1. cubic AlSb(110)/antiperovskite Sr3BiN(110) heterointerface: ML-r2SCAN+rVV10 with HSE06 band edges ΔE_v (AlSb relative to Sr3BiN) -0.8 eV
2. trigonal Pr2O2S(0001)/hexagonal InGaO3(10-12) heterointerface: ML-r2SCAN+rVV10 with HSE06 band edges (remark: 4f levels left out) ΔE_v (Pr2O2S relative to InGaO3) 1.7 eV
3. rhombohedral Ga2O3(0001)/orthorhombic K2PtS2(001) heterointerface, coincidence cell 3: ML-r2SCAN+rVV10 with HSE06 band edges ΔE_v (Ga2O3 relative to K2PtS2) -2.4 eV
4. trigonal SiO2(10-11)/hexagonal Si3N4(0001) heterointerface: ML-r2SCAN+rVV10 with HSE06 band edges ΔE_v (SiO2 relative to Si3N4) -2.6 eV
5. P-4m2 Si3Ge(110) [diamond structure (100)] on P-3m1 BaMg2As2(0001), fit 3: ML-r2SCAN+rVV10 with HSE06 band edges ΔE_v (Si3Ge relative to BaMg2As2) 0.7 eV
6. rock-salt LiF(100)/SiC(110) (F-43m) heterointerface: ML-r2SCAN+rVV10 with HSE06 band edges ΔE_v (LiF relative to SiC) -5.4 eV
7. Fm-3m BaO(100) on R3m RbIO3(11-20), fit 2: ML-r2SCAN+rVV10 with HSE06 band edges ΔE_v (BaO relative to RbIO3) 2.0 eV
8. orthorhombic AlGaN2(010) [wurtzite (10-10)]/SiC(110) (F-43m) heterointerface: ML-r2SCAN+rVV10 with HSE06 band edges ΔE_v (AlGaN2 relative to SiC) -1.2 eV
9. tetragonal BaSe3(001)/monoclinic ZrS3(001) heterointerface: ML-r2SCAN+rVV10 with HSE06 band edges ΔE_v (BaSe3 relative to ZrS3) 0.1 eV
10. Pnma CaH2(001) on P4/nmm AgLaOS(001): ML-r2SCAN+rVV10 with HSE06 band edges ΔE_v (CaH2 relative to AgLaOS) -1.0 eV
11. orthorhombic P(010)/cubic BaSnO3(110) heterointerface: ML-r2SCAN+rVV10 with HSE06 band edges ΔE_v (P relative to BaSnO3) 3.0 eV
12. I4/mmm La2O2Te(103) on P4/nmm Bi2OS2(001), fit 2: ML-r2SCAN+rVV10 with HSE06 band edges ΔE_v (La2O2Te relative to Bi2OS2) 0.7 eV
13. rhombohedral NaYS2(10-14)/cubic BaSnO3(110) heterointerface, coincidence cell 4: ML-r2SCAN+rVV10 with HSE06 band edges ΔE_v (NaYS2 relative to BaSnO3) 2.1 eV
14. Fm-3m CaS(100) on F-43m AlAs(110), fit 2: ML-r2SCAN+rVV10 with HSE06 band edges ΔE_v (CaS relative to AlAs) -1.1 eV
15. Cmcm InVO4(010) on Pnnm InS(010): ML-r2SCAN+rVV10 with HSE06 band edges ΔE_v (InVO4 relative to InS) -2.6 eV
16. Pm-3m BaZrO3(100) on Immm LiC(101): ML-r2SCAN+rVV10 with HSE06 band edges ΔE_v (BaZrO3 relative to LiC) 0.2 eV